- Sr12PdPb5O24 in P-1, (001) surface: ML-r²SCAN surface energy 0.85 J m⁻²
- monoclinic C<sub>12</sub>H<sub>7</sub>NO<sub>3</sub> in P2<sub>1</sub>: ML-r²SCAN mean linear CTE at room temperature 19.4 ppm/°C
- a-Ge<sub>0.04</sub>Te<sub>0.52</sub>S<sub>0.44</sub>: ML-r²SCAN+rVV10 (remark: a learned potential made the glass) formation energy relative to the pure elements 0.10 eV atom⁻¹
- trigonal Pd<sub>2</sub>InGa<sub>2</sub> in P-3m1: ML-r²SCAN E<sub>f</sub> -0.52 eV atom⁻¹
- magnesium in molybdenum at 550 K: ML-r²SCAN GB segregation free energy -0.53 eV
- ErO(NO₃) in Aem2: ML-r²SCAN+rVV10 hole effective mass 2.91 m_0
- ZrOTe in P4/nmm, (001) surface: ML-r²SCAN+D4 surface energy 0.11 J m⁻²
- Re3Os3S16 in Pm-3: ML-PBEsol+SOC electrical resistivity at 300 K 167 uOhm cm
- hexagonal YPd<sub>3</sub>W<sub>2</sub> in P6<sub>3</sub>/mmc, neutral missing tungsten atom, W-rich limit: ML-r²SCAN ΔE<sub>f</sub> 1.02 eV
- a-Ga<sub>0.08</sub>Si<sub>0.09</sub>Te<sub>0.1</sub>S<sub>0.73</sub>: ML-r²SCAN+D3 (remark: a learned potential made the glass) predicted energy gap excluding band tails 1.55 eV
- PdTe<sub>2</sub>–GaN(000-1) interface: ML-r²SCAN with HSE06 band edges (remark: this method failed a lab check) barrier height Φ<sub>Bn</sub> 2.01 eV
- rhombohedral GdSiTe<sub>3</sub>(11-20) surface in R-3: ML-r²SCAN ionization energy 5.37 eV
- 4H SiC(11-20) with a cubic SrMg(100) overlayer: ML-r²SCAN+rVV10 (remark: this method failed a lab check) separation work 2.36 J m⁻²
- orthorhombic Ca<sub>8</sub>HI<sub>8</sub>F<sub>7</sub> in P2<sub>1</sub>2<sub>1</sub>2<sub>1</sub>: ML-r²SCAN+rVV10 shear modulus of elasticity 14.6 GPa
- orthorhombic BaCuF<sub>5</sub>(001) surface in Imma: ML-r²SCAN ionization energy 8.48 eV
- trigonal HoS<sub>2</sub> in P-3m1: ML-r²SCAN+rVV10 m<sub>e</sub>* 0.76 m_0